Estimated by a model fitted to DFT

cubic In2O3, nearest-neighbour pair of an interstitial Cl atom and a single Ag atom replacing In; ML-predicted HSE06; binding energy (positive if they attract) (Ag_In(-2) + Cl_i(+1) → Ag_In–Cl_i(-1)) 1.29 eV
Si3N4 (P63/m), Ge_int in charge state -2, β-phase; ML-estimated HSE06; activation energy for migration 0.41 eV
MoS2, mobile interstitial O in the 0 charge state, bulk 2H; estimated HSE06; rate-limiting migration barrier 1.51 eV
zinc-blende InP, diffusing Au interstitials in charge state -1; estimated r2SCAN; migration barrier 0.71 eV
wurtzite AlN, Ba on Al's site next to Mo on Al's site; estimated HSE06; binding energy (positive if they attract) (between neutral defects) 2.73 eV
zinc-blende GaP, first-neighbour pair formed by Te on the P sublattice and an extra Cu atom between lattice sites; ML-HSE06; pair binding energy for a Fermi level at the conduction band's bottom 0.65 eV
4H-SiC (P63mc), Sc_Si-O_i pair; surrogate HSE06; binding energy evaluated at the valence band's top 1.5 eV
diamond-cubic Ge (Fd-3m), nearest-neighbor pair of Te replacing a Ge atom and C substituting for Ge; ML-estimated HSE06; fixed-charge binding energy for C_Ge(0) + Te_Ge(+2) → C_Ge–Te_Ge(+2) -0.21 eV